Estimates, from a fitted model

For each compound: ML-estimated bandgap [electron volts]; ML-estimated Debye temperature Θ_D [K]; ML-estimated total thermal conductivity [W/(m K)]; ML-estimated Vickers hardness [GPa]
Ag0.665In0.635S1.96Si0.36Se0.04 is 2.43, 222, 0.67, 2.27
La2Ga0.33Sb0.98Sc0.02S5 is 1.86, 261, 0.9, 2.46
CuSnO3 (copper(II) stannate) is 2.73, 393, 7.2, 6.5
Zn0.3Al0.87P0.7S0.13 is 1.92, 438, 4.2, 5.4
K0.51Na0.49Cl is 8.27, 268, 3.8, 0.152
HfS0.2O1.8 is 4.62, 433, 4.9, 10.8
Sb0.01Te0.99O2 is 3.44, 236, 2.3, 3.76
NaFeP4O12 is 3.09, 480, 3.0, 6.5